Machine-learning estimates, not calculations

{"formula": "diamond-cubic Ge", "sg": "Fd-3m", "case": "one Ge atom in an interstitial position as a nearest neighbour of the As-on-Ge substitution", "xc": "ML-predicted HSE06", "energy released by the reaction As_Ge(+1) + Ge_i(0) → As_Ge–Ge_i(+1) [eV]": 0.39}
{"formula": "hexagonal La2O3", "case": "interstitial Mn and La at an interstitial site side by side", "xc": "ML-HSE06", "binding energy (positive if they attract) (La_i(+3) + Mn_i(+4) → La_i–Mn_i(+7)) [eV]": -1.33}
{"formula": "zinc-blende GaP", "sg": "F-43m", "case": "first-neighbour pair formed by a vacant Ga site and Zr on the Ga sublattice", "xc": "surrogate HSE06", "binding energy (positive if they attract) (Fermi level at mid-gap) [eV]": 1.37}
{"formula": "monoclinic HfO2", "case": "nearest-neighbor pair of interstitial carbon and cadmium in place of one hafnium atom", "xc": "ML-predicted HSE06", "binding energy with pair and constituents neutral [eV]": 5.64}
{"formula": "orthorhombic Si2N2O", "case": "1NN complex of Ga occupying one O site with one Ag atom in place of a host Si atom", "xc": "ML-HSE06", "binding energy (positive if they attract) (Ag_Si(-2) + Ga_O(0) → Ag_Si–Ga_O(-2)) [eV]": 3.04}
{"formula": "β-Si3N4", "case": "complex of Hf in place of one Si atom and P in place of one N atom", "xc": "ML-predicted HSE06", "binding energy (positive if they attract) (between neutral defects) [eV]": -0.22}
{"formula": "rutile SnO2", "case": "Lu_Sn-N_O complex", "xc": "surrogate HSE06", "binding energy when E_F lies at the conduction band's bottom [eV]": -0.55}
{"formula": "wurtzite AlN", "case": "single C atom replacing N directly beside Se on the N sublattice", "xc": "estimated HSE06", "association energy for C_N(+1) + Se_N(+1) → C_N–Se_N(+2) [eV]": 0.41}
{"formula": "Hf0.5Zr0.5O2 in hafnia's polar orthorhombic form, with Hf and Zr in alternate (001) planes", "case": "strontium in place of one hafnium atom paired with interstitial iron", "xc": "ML-predicted HSE06", "binding energy when E_F lies at mid-gap [eV]": 0.78}
{"formula": "wurtzite GaN", "case": "Te on N's site next to a vacancy of Ga", "xc": "ML-HSE06", "binding energy associated with Te_N(+1) + v_Ga(-3) → Te_N–v_Ga(-2) [eV]": 3.74}
{"formula": "α-Al2O3", "case": "Fe at an Al site beside B replacing an Al atom", "xc": "ML-estimated HSE06", "binding energy (positive if they attract) (between neutral defects) [eV]": 0.32}
{"formula": "zinc-blende InP", "sg": "F-43m", "case": "1NN complex of the Mg-on-In substitution with Fe substituting for In", "xc": "ML-HSE06", "E_B (neutral) [eV]": 0.22}
{"formula": "Si-I", "case": "1NN complex of P substituting for Si with C at a site normally held by Si", "xc": "ML-predicted HSE06", "binding energy for C_Si(0) + P_Si(+1) + 2 e⁻ → C_Si–P_Si(-1) [eV]": 0.17}
{"formula": "zinc-blende ZnS", "case": "As_Zn-Mn_i pair", "xc": "ML-HSE06", "stabilization energy of the pair in As_Zn(+1) + Mn_i(+2) → As_Zn–Mn_i(+3) [eV]": -0.61}
{"formula": "bixbyite Sc2O3", "case": "Na on Sc's site next to S on O's site", "xc": "surrogate HSE06", "binding energy associated with Na_Sc(0) + S_O(+4) → Na_Sc–S_O(+4) [eV]": 2.9}
{"formula": "ZrSiO4", "sg": "I41/amd", "case": "O vacancy beside Cl on the O site", "xc": "ML-predicted HSE06", "defect-pair binding energy for Cl_O(-1) + v_O(-1) → Cl_O–v_O(-2) [eV]": 0.58}
{"formula": "anatase TiO2", "sg": "I41/amd", "case": "Ge in place of one Ti atom paired with Mg at a Ti site", "xc": "ML-estimated HSE06", "equilibrium binding energy at the conduction band's bottom [eV]": 0.06}
{"formula": "wurtzite ZnO", "case": "single N interstitial in the first coordination shell of an interstitial Ni atom", "xc": "ML-predicted HSE06", "stabilization energy of the pair in N_i(+1) + Ni_i(+1) → N_i–Ni_i(+2) [eV]": 0.31}
{"formula": "bulk 2H-WSe2", "case": "N_Se-Li_i pair", "xc": "ML-predicted HSE06", "binding energy, neutral complex from neutral partners [eV]": 1.8}
{"formula": "molybdenite (MoS2)", "sg": "P63/mmc", "case": "Y_Mo substitutional defect adjacent to the Se_S substitutional defect", "xc": "ML-estimated HSE06", "pair binding energy (Se_S(0) + Y_Mo(-2) → Se_S–Y_Mo(-2)) [eV]": -0.03}
{"formula": "3C-SiC", "case": "Bi_C-H_i pair", "xc": "estimated HSE06", "complex binding energy for total charge 0 [eV]": 1.03}
{"formula": "cubic Y2O3", "case": "nearest-neighbour configuration of the Zn-on-Y substitution and the Nb-on-Y substitution", "xc": "surrogate HSE06", "energy gain upon Nb_Y(0) + Zn_Y(-3) → Nb_Y–Zn_Y(-3) [eV]": 0.48}
{"formula": "β-Ga2O3", "case": "Cu on Ga's site next to Ti on Ga's site", "xc": "ML-HSE06", "binding energy when E_F lies at mid-gap [eV]": 0.67}
{"formula": "hafnon, HfSiO4", "case": "molybdenum in place of one hafnium atom paired with a C_i interstitial", "xc": "ML-HSE06", "binding energy for Mo_Hf(-1) + C_i(-2) → Mo_Hf–C_i(-3) [eV]": 0.53}